Estimates for ideal, clean interfaces

| formula | functional | remark | interfacial work of separation [J/m2] |
|---|---|---|---|
| delafossite PtCoO2(01-12)/tetragonal PrOBr(001) stack | surrogate r2SCAN+rVV10 | this method failed a lab check: work of separation | 0.43 |
| cubic ScAs(100)/rhombohedral Bi(0001) stack | surrogate r2SCAN+rVV10 | - | 0.54 |
| C2/m Ni3Sn4(20-1) on Fm-3m Al(110) | surrogate r2SCAN+rVV10 | - | 2.2 |
| tetragonal Nb3B2(111)/cubic Ni3Ge(100) stack | surrogate r2SCAN+rVV10 | - | 5.41 |